A fitted model's guesses for possibly hypothetical materials (not simulated directly).

[ML-r²SCAN+rVV10 with HSE06 band edges] zinc thioaluminate (100)/HgCdTe2(001) [zincblende (100)] heterostructure: valence offset (film less substrate) = -2.1 eV
[ML-r²SCAN+rVV10 with HSE06 band edges] Ba4As2O(001)/hexagonal molybdenum disulfide (0001) heterostructure: valence offset (film less substrate) = 0.9 eV
[ML-r²SCAN+rVV10 with HSE06 band edges] aluminum arsenide (100)/copper gallium oxide (01-12) heterostructure: valence offset (film less substrate) = 1.0 eV
[ML-r²SCAN+rVV10 with HSE06 band edges] tetragonal zirconia(101)/bismuth oxyselenide (103) heterostructure: valence offset (film less substrate) = -2.4 eV
[ML-r²SCAN+rVV10 with HSE06 band edges] strontium fluoride (110)/hexagonal molybdenum disulfide (0001) heterostructure, lattice match 2: valence offset (film less substrate) = -3.1 eV
[ML-r²SCAN+rVV10 with HSE06 band edges] tetragonal barium titanate (210)/actinium oxide (0001) heterostructure: valence offset (film less substrate) = -0.2 eV
[ML-r²SCAN+rVV10 with HSE06 band edges] cubic zinc sulfide (110)/Sr3Ti2O7(001) heterostructure: valence offset (film less substrate) = 0.9 eV
[ML-r²SCAN+rVV10 with HSE06 band edges] indium niobate (010)/silica(100) [I-42d] heterostructure: valence offset (film less substrate) = 0.3 eV
[ML-r²SCAN+rVV10 with HSE06 band edges] calcium fluoride (111)/hexagonal scandium aluminate (0001) heterostructure: valence offset (film less substrate) = -2.8 eV
[ML-r²SCAN+rVV10 with HSE06 band edges] XeIF7(001)/tin selenide (100) [Pnma] heterostructure: valence offset (film less substrate) = -3.7 eV
[ML-r²SCAN+rVV10 with HSE06 band edges] InGaSb2(100) [zincblende (110)]/Li2AgSb(100) heterostructure, lattice match 3: valence offset (film less substrate) = -0.7 eV
[ML-r²SCAN+rVV10 with HSE06 band edges] F-43m TiNiSn(110) on P42/nmc ZrO2(100): valence offset (film less substrate) = 3.9 eV
[ML-r²SCAN+rVV10 with HSE06 band edges] barium chloride (001)/strontium bismuth tantalate (110) heterostructure: valence offset (film less substrate) = -0.2 eV
[ML-r²SCAN+rVV10 with HSE06 band edges] barium triselenide (100)/cubic hafnium oxide (110) heterostructure: valence offset (film less substrate) = 2.0 eV
[ML-r²SCAN+rVV10 with HSE06 band edges] strontium orthotitanate (001)/titanium disulfide (0001) heterostructure: valence offset (film less substrate) = -0.2 eV
[ML-r²SCAN+rVV10 with HSE06 band edges] Fm-3m KCl(110) on I41/amd BaCu2O2(001): valence offset (film less substrate) = -3.2 eV
[ML-r²SCAN+rVV10 with HSE06 band edges] C2/c CaAl4O7(110) on C2/m In2Si2O7(110): valence offset (film less substrate) = 0.7 eV
[ML-r²SCAN+rVV10 with HSE06 band edges] aluminum arsenide (110)/antimony telluride (0001) heterostructure: valence offset (film less substrate) = -0.5 eV
[ML-r²SCAN+rVV10 with HSE06 band edges] P21/c Bi2O3(10-1) on Fd-3m C(100), fit 3: valence offset (film less substrate) = -0.3 eV
[ML-r²SCAN+rVV10 with HSE06 band edges] lead selenide (110)/dicalcium silicate (010) heterostructure: valence offset (film less substrate) = 2.9 eV
[ML-r²SCAN+rVV10 with HSE06 band edges] beryllium sulfide (110)/indium phosphide (100) heterostructure: valence offset (film less substrate) = -1.7 eV
[ML-r²SCAN+rVV10 with HSE06 band edges] platinum(II) sulfide (101)/BaAu2P4(111) heterostructure, lattice match 2: valence offset (film less substrate) = -0.5 eV
[ML-r²SCAN+rVV10 with HSE06 band edges] HgCdTe2(001) [zincblende (100)]/magnesium tetraboride (001) heterostructure, lattice match 3: valence offset (film less substrate) = -0.9 eV
[ML-r²SCAN+rVV10 with HSE06 band edges] I41/amd YPO4(110) on Cmcm Ta3N5(110): valence offset (film less substrate) = -2.8 eV
[ML-r²SCAN+rVV10 with HSE06 band edges] zinc selenide (100)/RbErS2(10-14) heterostructure (remark: 4f levels left out): valence offset (film less substrate) = 0.8 eV
[ML-r²SCAN+rVV10 with HSE06 band edges] distrontium germanide (001)/yttrium tantalate (001) heterostructure: valence offset (film less substrate) = 4.9 eV
[ML-r²SCAN+rVV10 with HSE06 band edges] Ca2ZnN2(001)/tetragonal barium titanate (110) heterostructure, lattice match 4: valence offset (film less substrate) = 2.9 eV
[ML-r²SCAN+rVV10 with HSE06 band edges] praseodymium oxyselenide (01-11)/Ca4Sb2O(001) heterostructure (remark: 4f levels left out): valence offset (film less substrate) = -1.7 eV
[ML-r²SCAN+rVV10 with HSE06 band edges] R-3m RbLuS2(10-14) on C2/m Al2O3(100): valence offset (film less substrate) = 2.5 eV
[ML-r²SCAN+rVV10 with HSE06 band edges] I4/mmm Ba2ZrO4(001) on F-43m BeSe(110): valence offset (film less substrate) = 1.0 eV
[ML-r²SCAN+rVV10 with HSE06 band edges] barium carbonate (001)/beryllium telluride (110) heterostructure: valence offset (film less substrate) = -0.9 eV
[ML-r²SCAN+rVV10 with HSE06 band edges] sodium bromide (110)/bismuth phosphate (0001) heterostructure: valence offset (film less substrate) = 0.8 eV